{"compound": "PS2", "space_group": "C2/m", "system": "(001) surface plane", "method": "ML-r²SCAN+D4", "surface energy per unit area [J/m^2]": 0.12}
{"compound": "Nb15NaN16", "space_group": "Fmm2", "system": "(113) surface plane", "method": "ML-r²SCAN", "surface energy per unit area [J/m^2]": 2.33}